Estimates from a network trained on simulations for known or invented materials (not calculations):

film of rhodium(111) on nickel disilicide (110) (fluorite type) by ML-r2SCAN+rVV10 (remark: this method failed a lab check) → work of separation 4.6 J/m²
Pnma NaMgF3(010) on I41/a CaMoO4(001) by ML-r2SCAN+rVV10 (remark: this method failed a lab check) → work of separation 1.0 J/m²